# Surrogate-model predictions for known or invented materials (not first-principles results)

At the ML-DFT (r2SCAN) level, a neutral gallium vacancy in tetragonal Co6 Ga5 Rh4 W5 (I4/m, No. 87) (Ga-rich) shows a formation energy E_f of 2.39 eV.